Estimates, from a fitted model

# ML-estimated band gap [eV]; ML-estimated formation enthalpy [eV/atom]; ML-estimated volume per atom [Å^3]
GeS0.45Se0.55: 1.3 -0.32 21.6
CdTbCsO3: 3.5 -2.42 17.68
Ca2.88Mn0.12Al2N4: 3.1 -1.34 13.63
Cu1.7595Ni0.3105Zn1.06Ge0.86Si0.1Se4: 1.4 -0.45 21.6
CeSiSbS2: 1.3 -1.28 25.0
AgCuHgSnO4: 1.5 -0.93 14.62
SeY0.15As0.85: 1.3 -0.49 25.2
Pr1.2La2.8Se3O4 (Amm2): 1.9 -3.04 20.8